These calculated values have been blurred a little, so none is exact.

According to approximate r²SCAN, the E(d = 4.3 Å) − E(nearest pair) for q = 0 (lowest found) for N on O's site next to Ti on In's site in bixbyite In2O3 (Ia-3) equals about 0.35 eV.
The table lists the approximate r2SCAN (VASP, unrelaxed, k points: 2) electron barrier height shift for a-Ti0.50(Si,Ge)0.50/Si0.5Ge0.5 contact sample 16 with interstitial B in the film (site 2, neighbors: 3 Ti, 2 Ge, 4 Si) as -0.22 eV.
Method: approximate r2SCAN+rVV10; property: work of interfacial separation; structure: the Dy(10-11)/InGaN2(010) [wurtzite (10-10)] interface (remark: this method failed a lab check: work of separation); value: about 3.4 J/m².
With exchange and correlation described by approximate r2SCAN+rVV10 with HSE06 band edges, the VBM of the bottom layer relative to the top layer for BiOCl on PbFI (remark: this method failed a lab check: barrier for holes) is 0.80 eV.
Note on In_i migration in yttrium oxide fluoride (R-3m, rhombohedral, +1 charge state): migration energy barrier Em parallel to the (0 0 1) plane with approximate HSE is about 1.7 eV.
Modelling the BaSnF6(11-20)/ZnGeO3(0001) interface with approximate r2SCAN+rVV10, one finds that the work of interfacial separation is about 0.7 J/m².
For the transition level (-1/-3) above Ev for the F_O–C_O center in ferroelectric orthorhombic hafnium(IV) oxide, the approximate r²SCAN value is 4.64 eV.
